Estimates for ideal, clean interfaces

Crystal; Theory; Ideal work of separation [J/m^2]
cubic lutetium monosulfide (100)/hexagonal nickel antimonide (10-11) interface; surrogate r2SCAN+rVV10; 2.15